amorphous In–Te (6 at.% In and 94 at.% Te) by ML-r2SCAN meta-GGA (remark: a learned potential made the glass) → static dielectric constant ε0 40
I4/mmm TiAl3(101) on R-3m B(10-11) by ML-r2SCAN+rVV10 (remark: this method failed a lab check) → work of separation W_sep 3.8 J/m²
TiSn7O16(100) [#71], from the bulk band edges by ML-HSE06 hybrid DFT → ionization potential (IP) 9.0 eV
amorphous Si-Al-O-N (cation ratio Si:Al = 80:20, N/(N+O) = 0.21) by ML-r2SCAN+rVV10 (remark: a learned potential made the glass) → Young's modulus of elasticity 110 GPa
Pt3Cu4 [#146] by ML-r2SCAN meta-GGA → estimated band gap 0.0 eV
Cu3Si3Hg2Pd5 [Cm], Pd and Si on each other's sites, charge: 0 by ML-r2SCAN meta-GGA → site-exchange energy for two neighboring atoms 1.1 eV
Pb3Ru electrode on a-SiO2 by ML-r2SCAN meta-GGA (remark: a learned potential made the glass; this method failed a lab check) → effective work function (EWF) 3.9 eV
ScPd2Ga deposited on AlGaSb2(001) by ML-r2SCAN meta-GGA → interface energy per unit area 0.4 J/m²
HfMo3O6(001) [#2] by ML-r2SCAN meta-GGA → γ_surf 1.4 J/m²
Mn4RhIrSi2 [#187] by ML-r2SCAN meta-GGA → formation enthalpy -0.5 eV per atom
Ge(OF)C(010) [#36] by ML-r2SCAN+rVV10 → γ_surf 0.1 J/m²
Pb2PdBr6 [P21/c] by ML-r2SCAN+rVV10 → formation enthalpy -0.8 eV per atom
ML GaS/Cr(110) interface by ML-r2SCAN+rVV10 → work per unit area to rigidly separate the interface 1.5 J/m²
Mg8Al12SnO28 [#217] by ML-r2SCAN+rVV10 → incompressibility 130 GPa
orthorhombic SrZnO2(100) grown on cubic Ba2MgWO6(111) by ML-r2SCAN+rVV10 (remark: this method failed a lab check) → work of separation W_sep 1.8 J/m²
Zn3GaAl3(10-14) [#148] by ML-DFT-LDA → work function 4.3 eV
largely disordered Hf3Sr on amorphous Al2O3 with 7 O/nm² between them by ML-r2SCAN meta-GGA (remark: a learned potential made the glass; this method failed a lab check) → effective work function (EWF) 3.0 eV
Zn2O [#166] by ML-r2SCAN meta-GGA (remark: without LO-TO splitting) → ω_max(Γ) 471 1/cm
ScSn3 [#221] by ML-HSE06 hybrid DFT → estimated band gap 0.0 eV
OsB2 deposited on InAlP2(001) by ML-r2SCAN with HSE06 band edges (remark: this method failed a lab check) → Schottky barrier Φn 1.0 eV
ordered RbInAs0.5P0.5 [#156] by ML-r2SCAN+rVV10 → CBM effective mass 0.12 m0
MoMn4Ru [#216] by ML-r2SCAN meta-GGA → shear modulus G 100 GPa
cubic Mo3Ge(100) grown on bcc W(110) by ML-r2SCAN+rVV10 (remark: this method failed a lab check) → work of separation W_sep 5.1 J/m²
Zn3In3Ga3Te4S8 [P-3m1] by ML-r2SCAN+rVV10 → r2SCAN-BTE orientationally averaged lattice thermal conductivity at 300 K in the isotopically pure limit 4 W/m·K